Neural-network predictions for materials that may not exist (not calculations):

1. BaCa2Be2ZnSi3 (Cmcm): ML-r2SCAN estimated energy band gap 0.0 eV
2. CdRb₈Sb₂O₁₀ (P4₁2₁2): ML-r2SCAN estimated energy band gap 2.0 eV